{"formula": "MnGa2Sb2(PO4)6", "sg": "R-3, no. 148", "xc": "ML-r2SCAN+U and HSE06", "static dielectric constant κ": 7.6}
{"formula": "CuAs2O6", "sg": "P-31m, no. 162", "xc": "ML-PBEsol+U", "static dielectric constant κ": 13.1}
{"formula": "La3BeCrTe7", "sg": "P63, no. 173", "xc": "ML-r2SCAN and HSE06", "static dielectric constant κ": 18.0}
{"formula": "SrMo2O6", "sg": "C2/m, no. 12", "xc": "ML-HSE06 hybrid DFT", "static dielectric constant κ": 13.5}
{"formula": "K2CuAs", "sg": "Cmcm, no. 63", "xc": "ML-HSEsol", "static dielectric constant κ": 10.0}
{"formula": "RbNp(SO4)2", "sg": "P21/c, no. 14", "xc": "ML-r2SCAN and PBEsol+U", "static dielectric constant κ": 8.4}
{"formula": "Ba3Bi2Te2S4", "sg": "R-3m, no. 166", "xc": "ML-r2SCAN and r2SCAN+rVV10", "static dielectric constant κ": 32.7}
{"formula": "Fe3Bi5S12", "sg": "I-43m, no. 217", "xc": "ML-r2SCAN meta-GGA", "static dielectric constant κ": 34.9}